Learned estimates of DFT results (not calculations)

ML-r2SCAN run on Fe3Si (Immm) finished: plasma frequency = 5.74 eV